Provenance: each value below was estimated by a machine-learned model emulating the named method, and none was calculated or measured. Some random noise has been added.

The binding energy (positive if they attract) (between neutral defects) that ML-estimated HSE assigns to the Hf_{Si}-W_{i} complex in zinc-blende SiGe (F-43m, no. 216, ordered mixed crystal) is 1.5 eV.
Applied to substitutional Ga on the Ge site at the PdIn/Ge(100) interface (remark: an idealized interface), ML-estimated r²SCAN gives the segregation energy per dopant atom as about -0.9 eV.
The binding energy (positive if they attract) (between neutral defects) for the (Ba(Hf)–Co(i)) defect complex in ferroelectric orthorhombic HfO2, according to ML-estimated HSE, is 5.52 eV.
Density functional theory with ML-estimated r²SCAN+rVV10 puts the interfacial work of separation (both surfaces relaxed, impurity retained by the one that binds it more strongly) for Y(0001) on Ta2C(01-11) with Cl impurities at 1.0e15 cm⁻² where the two meet (remark: this method has passed no lab check, and failed one on pairs that react) at 0.8 J m-2.
The predicted binding energy (positive if they attract) (between neutral defects) for the complex formed by a Li dopant on a Ge site and a Br dopant on a Ge site in zinc-blende Si0.5Ge0.5 (an ordered alloy), using ML-estimated HSE, is 3.6 eV.
Entry for Pd(001) bonded to RuO2(110) with 12.2 Cl atoms per square nanometre in between (remark: this method has passed no lab check, and failed one on pairs that react): ML-estimated r²SCAN+rVV10 separation energy per unit area (after relaxation, impurity kept on the side that minimizes the energy) = 1.20 J m-2.
What does ML-estimated HSE give for the binding energy (positive if they attract) (between neutral defects) of interstitial N next to interstitial W in diamond cubic Si (Fd-3m)? about 1.8 eV.
In the ML-estimated r²SCAN description of the Al3Sc(111)/C49-structured TiSi2(001) stack with 4.2e14 atoms/cm² of S between the layers (remark: not checked against measurements), the relaxed work of separation is 0.67 J m-2.
Method: ML-estimated HSE; property: binding energy (positive if they attract) (between neutral defects); structure: a H substitutional on O neighboring a vacant O site (HO–VO) in A-La<sub>2</sub>O<sub>3</sub>; value: 2.8 eV.
At the ML-estimated HSE level, the E_bind for neutral pair from neutral constituents (energy released on pairing) for the La_Si–Mnᵢ center in zinc-blende Si₀.₅Ge₀.₅ (alloy in an ordered configuration) is about 1.8 eV.
Within the ML-estimated HSE approximation, the pair binding energy (neutral defects, energy cost of separating the pair) for a pair made of an oxygen vacancy and zirconium incorporated on the cerium sublattice in fluorite CeO2 takes the value 0.5 eV.
Result for C on O's site next to interstitial Ni in wurtzite BeO (P63mc), ML-estimated HSE level, E_bind for neutral pair from neutral constituents (positive if bound): 6.53 eV.
The ML-estimated r²SCAN+rVV10 data give the relaxed film-substrate work of separation for an overlayer of Ag(001) on tungsten carbide-structured TaN(10-10) with 1/4 ML of C at the buried interface (remark: this method has passed no lab check, and failed one on pairs that react) as about 1.8 J m-2.
The total vacancy-dopant binding energy obtained with ML-estimated HSE for a cluster of two Al substituted next to a vacancy in diamond-cubic germanium (Fd-3m, No. 227) (remark: all defects neutral) is 1.02 eV.
